Estimated by a model fitted to DFT

* hexagonal lead iodide (0001) on top of cubic barium sulfide (100): ML-predicted r2SCAN+rVV10 interface separation energy 0.2 J/m2
* hexagonal yttrium diboride (10-11) on top of cubic rubidium hexachlorostannate (110): ML-predicted r2SCAN+rVV10 (remark: this method failed a lab check: work of separation) interface separation energy 1.5 J/m2
* P-6m2 TaN(10-11) on Pnma Mg2SiO4(100): ML-predicted r2SCAN+rVV10 (remark: this method failed a lab check: work of separation) interface separation energy 1.6 J/m2
* cubic cesium hexachloroplumbate(IV) (100) on top of cubic magnesium ditelluride (100): ML-predicted r2SCAN+rVV10 interface separation energy 0.2 J/m2
* P4/nmm InBi(102) on Fm-3m Al(100): ML-predicted r2SCAN+rVV10 interface separation energy 0.8 J/m2
* rhombohedral Ge4As2Te7(0001) on top of cubic gallium nitride (111)A: ML-predicted r2SCAN+rVV10 interface separation energy 1.2 J/m2
* α-W(100) on top of cubic indium antimonide (100): ML-predicted r2SCAN+rVV10 (remark: this method failed a lab check: work of separation) interface separation energy 3.3 J/m2
* R-3m Bi4Se3(0001) on P-3m1 Ge2Sb2Te5(0001): ML-predicted r2SCAN+rVV10 (remark: this method failed a lab check: work of separation) interface separation energy 0.4 J/m2